Neural-network predictions for known or invented materials:

## Mg32PoSe25S6 (P21/m)
ML-HSE06 results
predicted smallest direct gap: 2.4 eV

## Ac2Dy3Mg3Sb3O15 (R3)
ML-r²SCAN results
remark: 4f levels left out
predicted smallest direct gap: 3.2 eV

## MgGaP12ON21 (P21/m)
ML-r²SCAN+rVV10 results
predicted smallest direct gap: 4.3 eV

## KAgO2 (Cmcm)
ML-HSE06 results
predicted smallest direct gap: 3.0 eV

## TlTb3(BO3)4 (R32)
ML-r²SCAN results
remark: 4f levels left out
predicted smallest direct gap: 2.6 eV

## BeZnTe2 (I-42d)
ML-HSE06 results
predicted smallest direct gap: 2.8 eV

## CaAgSeCl (Pnma)
ML-HSE06 results
predicted smallest direct gap: 2.8 eV

## Zn8InTe2AsS6 (P-1)
ML-HSE06 results
predicted smallest direct gap: 1.9 eV

## Ga2Nb4O11 (R-3c)
ML-HSE06 results
predicted smallest direct gap: 1.7 eV

## LaIrS2 (P21/c)
ML-r²SCAN results
predicted smallest direct gap: 0.8 eV

## Nb2Co2InSb (I-42d)
ML-GW (G₀W₀@r²SCAN) results
predicted smallest direct gap: 1.0 eV

## NiMn3Cr2(PO4)6 (P1)
ML-r²SCAN+U results
predicted smallest direct gap: 0.7 eV

## K2C5O9N8 (P-1)
ML-r²SCAN+rVV10 results
predicted smallest direct gap: 2.0 eV

## Ca2WO5 (P1)
ML-HSE06 results
predicted smallest direct gap: 4.5 eV

## Rb2MnCl5 (I4mm)
ML-r²SCAN+rVV10 results
predicted smallest direct gap: 0.8 eV

## Ra2V2ZnMoO11 (R3)
ML-HSE06 results
predicted smallest direct gap: 4.4 eV

## Rb2GeSe3 (P-1)
ML-HSE06 results
predicted smallest direct gap: 2.7 eV

## CoAs2O6 (P-31m)
ML-r²SCAN+U results
predicted smallest direct gap: 3.2 eV

## Ca3Hg3SbAsI6 (P3)
ML-r²SCAN+rVV10 results
predicted smallest direct gap: 1.6 eV

## CsHgMgF6 (C2)
ML-HSE06 results
predicted smallest direct gap: 2.0 eV

## Sr4GaVO8 (Pc)
ML-HSE06 results
predicted smallest direct gap: 4.0 eV

## CeHIF (P-3m1)
ML-r²SCAN+rVV10 results
predicted smallest direct gap: 1.0 eV

## B3AlSb4 (I-42m)
ML-HSE06 results
predicted smallest direct gap: 1.2 eV

## LaPd2F8 (C2/m)
ML-r²SCAN results
predicted smallest direct gap: 0.8 eV

## V4Co5As5 (I-4)
ML-GW (G₀W₀@r²SCAN) results
predicted smallest direct gap: 1.2 eV

## HgCa2Te3 (P-3m1)
ML-r²SCAN+rVV10 results
predicted smallest direct gap: 1.0 eV

## EuMoO4Cl (P21/c)
ML-r²SCAN results
predicted smallest direct gap: 0.4 eV

## OsIrSiP7 (Pc)
ML-HSE06 results
predicted smallest direct gap: 1.7 eV

## GeClF (P21/m)
ML-r²SCAN+rVV10 results
predicted smallest direct gap: 3.8 eV

## Ca3In(LaO3)3 (R-3)
ML-HSE06 results
predicted smallest direct gap: 5.1 eV

## Ba5AlMo2O11 (Pnma)
ML-r²SCAN+U results
predicted smallest direct gap: 1.2 eV

## GeOS (P213)
ML-r²SCAN+rVV10 results
predicted smallest direct gap: 3.4 eV